ML estimates for possibly hypothetical materials (not first-principles results):

Task: estimate the ML-r²SCAN result for trigonal Ca1 Cu6 In1 Sr1 (P-3m1).
Answer: ν 0.322

Task: estimate the ML-r²SCAN result for monoclinic Ba1 F8 In2 (C2/m).
Answer: cell volume per atom 12.8 Å³/atom

Task: estimate the ML-HSE result for the (1 0 1) face of monoclinic O8 P2 Sr1 V1 (C2/m) (from the bulk band edges).
Answer: E_vac − E_CBM 5.06 eV

Q: What does ML-r2SCAN+SOC give for monoclinic As3 Ga1 O9 (C2/c)?
A: The valence-band spin-splitting coefficient α is 0.0000 eV Å.

Task: estimate the ML-r²SCAN result for monoclinic C2 O7 Rb6 (P21/c) (at 300 K).
Answer: median relaxation time of heat-carrying phonons 2.89 ps

Task: estimate the ML-r²SCAN result for rhombohedral C2 N2 Nb1 V3 (R-3m).
Answer: ε_2^inter(0.5 eV) 81

Q: What does ML-r2SCAN+rVV10 give for tetragonal Ga2 Hg1 S4 (I-4) (at 300 K)?
A: The wavenumber below which vibrational modes carry 90% of the heat current is 84 cm-1.

Q: What does ML-r²SCAN give for orthorhombic ordered Hg0.25Mg0.75O (Pmn21) (at 300 K)?
A: The specific-heat-weighted anharmonic phonon linewidth in percent of frequency is 1.06.

Task: estimate the ML-HSE result for triclinic B1 Fe1 O9 Sc1 Y2 Zn1 (P-1).
Answer: estimated E_g^dir 2.41 eV

Q: What does ML-r²SCAN give for monoclinic Au2 O4 Ru1 (C2/m)?
A: The elastic modulus c66 is 41.8 GPa.

Task: estimate the ML-r2SCAN with HSE06's shift result for 57.5La2O3-42.5WO3 glass (mol%) (remark: a learned potential made the glass; this method failed a lab check).
Answer: real part of the refractive index at 633 nm 2.043

Task: estimate the ML-r²SCAN result for ScPd6Si (P4/mmm).
Answer: optical absorption per unit volume of a small spherical particle in water between 400 and 700 nm 10.6 μm²/μm³

Q: What does ML-r²SCAN give for Ta4RuC2 (Cmcm)?
A: The reflectivity for light of wavelength 450 nm is 50.1 %.

Q: What does ML-r²SCAN give for cubic Ga1 Li1 Rh2 (Fm-3m)?
A: The ν is 0.299.

Task: estimate the ML-r²SCAN result for tetragonal B2 Co1 La1 Ru1 (I-4m2).
Answer: minimum Drude plasma frequency over polarization directions 2.24 eV

Task: estimate the ML-r²SCAN result for tetragonal Al3 Ca4 Cu6 Pd29 Sc1 (P4mm).
Answer: minimum Drude plasma frequency over polarization directions 2.92 eV